| crystal | method | shortest nearest-neighbor distance across the interface [angstrom] |
|---|---|---|
| sodium telluride (111)/rubidium hexachlorotellurate (111) stack | ML-r²SCAN+rVV10 | 2.8 |